Machine-learning estimates, not calculations

Zr(0001) on ZrSi(210) (FeB structure) | ML-predicted r²SCAN+rVV10 (remark: this method has passed no lab check, and failed one on pairs that react) | reversible work per unit area to separate the interface into two free surfaces: 3.59 J m⁻²